Estimated by a model fitted to DFT

Fm-3m YSb(100) on I-42d AgGaSe2(101) by ML-predicted r²SCAN+rVV10 (remark: this method failed a lab check: work of separation) → work of interfacial separation 0.62 J m-2